Predictions of a model fitted to DFT for materials that may not exist (not calculations).

| Formula | Theory | Schottky barrier height for electrons [eV] |
|---|---|---|
| Ir(001) on BaO(001) | ML-r²SCAN+rVV10 with HSE06 band edges | 1.61 |
| TiN(001) on Na2O(111) (antifluorite structure) | ML-r²SCAN+rVV10 with HSE06 band edges | 1.09 |
| TiAl(101) on BaWO₄(001) | ML-r²SCAN+rVV10 with HSE06 band edges | 1.36 |
| Rh(111) on TeO₂(101) | ML-r²SCAN+rVV10 with HSE06 band edges | 1.91 |